Estimated by a model fitted to DFT

tetragonal ZrO2, aluminum diffusing interstitially, q = +3; ML-estimated r2SCAN; migration barrier: 2.11 eV
α-Al2O3, carbon substituting for oxygen paired with phosphorus substituting for aluminum (C_{O}–P_{Al}); estimated HSE06; association energy (> 0 is attractive) for (C_{O}–P_{Al})⁰ from C_{O}⁻ + P_{Al}⁺: 4.39 eV
ZrHfO4 (Pc, #7), aluminum substituting for zirconium paired with an interstitial lithium atom (Al_{Zr}–Li_{i}), alloy in an ordered configuration; surrogate HSE06 (remark: shallow levels aren't counted); (0/-) CTL below the CBM: 0.06 eV
monoclinic HfO2, beryllium substituting for hafnium paired with an interstitial lithium atom (Be_{Hf}–Li_{i}); ML-HSE06 (remark: shallow levels aren't counted); (2+/+) CTL above the VBM: 0.4 eV
3C-SiC, interstitial hydrogen atom paired with an interstitial nitrogen atom (H_{i}–N_{i}); surrogate HSE06 (remark: shallow levels aren't counted); (+/0) CTL above the VBM: 0.51 eV
hexagonal GaN, zirconium substituting for gallium paired with a native gallium interstitial (Zr_{Ga}–Ga_{i}); estimated HSE06 (remark: shallow levels aren't counted); (4+/2+) CTL above the VBM: 1.52 eV
diamond cubic Si (Fd-3m), B on Si's site next to Cl on Si's site; ML-predicted HSE06 (remark: shallow levels aren't counted); (+/0) CTL above the VBM: 0.9 eV
h-BN (P63/mmc), C on B's site next to Cl on N's site; surrogate HSE06; association energy (> 0 is attractive) for Fermi energy at the valence band edge: -2.03 eV
2H-AlN, rhenium substituting for aluminum paired with an interstitial lithium atom (Re_{Al}–Li_{i}); estimated HSE06; association energy (> 0 is attractive) for (Re_{Al}–Li_{i})⁰ from Re_{Al}⁻ + Li_{i}⁺: 1.17 eV
zinc-blende GaAs (F-43m), Cl on As's site next to interstitial Li; ML-predicted HSE06; association energy (> 0 is attractive) for (Cl_{As}–Li_{i})⁻ from Cl_{As}⁰ + Li_{i}⁺ + 2 e⁻: 0.35 eV
rhombohedral AlLaO3 (R-3c, #167), manganese substituting for aluminum paired with an interstitial lithium atom (Mn_{Al}–Li_{i}); ML-HSE06 (remark: shallow levels aren't counted); (3+/2+) CTL above the VBM: 0.68 eV
bulk 2H-MoS2, platinum diffusing interstitially, q = +2; estimated r2SCAN; migration barrier: 1.23 eV
CaF2 (Fm-3m), N on F's site next to Sn on Ca's site; ML-predicted HSE06 (remark: shallow levels aren't counted); (2+/+) CTL above the VBM: 2.26 eV
zinc blende CdTe, germanium diffusing interstitially, q = +4; surrogate r2SCAN; migration barrier: 1.25 eV
orthorhombic Si2N2O, nitrogen-vacancy-assisted migration of nitrogen-site selenium, q = +2; ML-estimated r2SCAN; migration barrier: 4.39 eV
zinc blende GaSb (F-43m, #216), copper substituting for gallium paired with the antimony vacancy (Cu_{Ga}–V_{Sb}); ML-estimated HSE06; association energy (> 0 is attractive) for (Cu_{Ga}–V_{Sb})³⁻ from Cu_{Ga}²⁻ + V_{Sb}⁻: 0.29 eV
alpha-quartz SiO2 (P3221, #154), sulfur substituting for oxygen paired with an interstitial vanadium atom; ML-HSE06 (remark: shallow levels aren't counted); (2+/+) CTL below the CBM: 4.63 eV
cubic BAs (F-43m, #216), interstitial carbon atom paired with an interstitial copper atom (C_{i}–Cu_{i}); estimated HSE06; association energy (> 0 is attractive) for Fermi energy at the conduction band edge: 1.08 eV
B4 ZnO, sodium substituting for zinc paired with an interstitial fluorine atom (Na_{Zn}–F_{i}); ML-predicted HSE06 (remark: shallow levels aren't counted); (0/-) CTL below the CBM: 1.85 eV
diamond (C), substitutional titanium paired with an interstitial beryllium atom (Ti_{C}–Be_{i}); ML-predicted HSE06; association energy (> 0 is attractive) for Fermi energy at mid-gap: 0.54 eV
anatase TiO2 (I41/amd), Al on Ti's site next to Sr on Ti's site; ML-HSE06; association energy (> 0 is attractive) for neutral defects: 1.01 eV
cubic Y2O3 (Ia-3), Mo on Y's site next to Sn on Y's site; surrogate HSE06 (remark: shallow levels aren't counted); (3+/2+) CTL above the VBM: 2.37 eV
zinc blende SiGe, fluorine substituting for germanium paired with an interstitial nitrogen atom (F_{Ge}–N_{i}), alloy in an ordered configuration; estimated HSE06; association energy (> 0 is attractive) for (F_{Ge}–N_{i})⁰ from F_{Ge}⁺ + N_{i}⁻: 2.24 eV
zinc blende ZnSe, molybdenum diffusing interstitially, q = +1; ML-r2SCAN; migration barrier: 0.89 eV
hexagonal GeO2, copper substituting for germanium paired with silicon substituting for germanium (Cu_{Ge}–Si_{Ge}); ML-HSE06; association energy (> 0 is attractive) for neutral defects: 0.41 eV
hexagonal La2O3 (P-3m1), Fe on La's site next to Te on O's site; ML-HSE06; association energy (> 0 is attractive) for neutral defects: 1.45 eV
rutile SnO2 (P42/mnm), C on Sn's site next to interstitial H; estimated HSE06; association energy (> 0 is attractive) for (C_{Sn}–H_{i})⁺ from C_{Sn}⁰ + H_{i}⁺: 1.46 eV
hafnon (HfSiO4), potassium substituting for silicon paired with lanthanum substituting for hafnium (K_{Si}–La_{Hf}); estimated HSE06; association energy (> 0 is attractive) for neutral defects: 1.76 eV